# Machine-learning estimates for real and hypothetical materials

Within ML-DFT (r2SCAN), Ca₂RhMg₃Sn₂ (#156) is found to have a cohesion energy of 3.2 eV per atom.
Ga2Te2OsF6 (Cmcm) was studied in ML-r2SCAN+rVV10, where its estimated smallest direct gap equals 1.2 eV.
Within ML-DFT (r2SCAN), a neutral Mn vacancy in Mg5MnS6 (C2/m) (Mn-rich) is found to have a net magnetic moment change Δμ of 4.2 μ_B.
Tl2PdBr4 (P4/mmm) was studied in ML-r2SCAN+rVV10, where its bulk modulus (K) equals 18 GPa.
Cs3SrSn2Br9 (P-3m1) was studied in ML-r2SCAN+rVV10 shifted to the HSE06 gap, where its birefringence Δn at 589 nm equals 0.012.
SbCoIrP2 (I4/m) was studied in ML-DFT (r2SCAN), where its maximum ρλ over the transport axes equals 32 ×10⁻¹⁶ Ω m².
Within ML-hybrid DFT (HSE06), Se-site N (N_{Se}) in ZrSe₃ (#11) (remark: further charges may be stable) is found to have a trap depth Ec − Et (0/-) of 0.6 eV.
Within ML-DFT (r2SCAN), Mg₃LiAl₃Sn₂ (#44) is found to have a formation energy with SOC of -0.1 eV per atom.
Mg₂Al₂Se₄S (#164) was studied in ML-r2SCAN+rVV10 and r2SCAN, where its frequency of the strongest IR mode equals 318 cm-1.
Cr₂VGa₂ (#127) was studied in ML-DFT (r2SCAN), where its lowest plasmon energy ħω_pl equals 17 eV.
Within ML-r2SCAN+U, Li4Mn3Ti5O16 (P21) is found to have a maximum longitudinal phonon frequency at the Gamma point of 776 cm-1.
C₃₀H₂₂Ag₂S₆ (#2) was studied in ML-r2SCAN+rVV10 shifted to the HSE06 gap, where its estimated onset–gap separation (E_onset − E_gap) equals 0.09 eV.
Within ML-DFT (r2SCAN), Sc₄ZnGaC₂ (#187) is found to have an Im ε_inter at ħω = 1.25 eV of 18.
Ba2Fe6VSb (R-3m) was studied in ML-DFT (r2SCAN), where its Im ε_inter at ħω = 5 eV equals 5.9.
Sb2RhZn5 (Amm2) was studied in ML-DFT (r2SCAN), where its largest intraband plasma frequency equals 5.2 eV.
Within ML-r2SCAN+rVV10 and r2SCAN, GdScSe₃ (#51) is found to have a hole polaron coupling constant (Froehlich alpha) of 1.1.